Machine-learning estimates, not calculations

Task: estimate the estimated r2SCAN+rVV10 result for the NbGe2(10-10)/LaPb3(110) interface.
Answer: work of separation 2.1 J/m²

Task: estimate the estimated r2SCAN+rVV10 result for P63/mmc Mo2GaC(10-10) on Fd-3m LaRu2(110).
Answer: work of separation 3.14 J/m²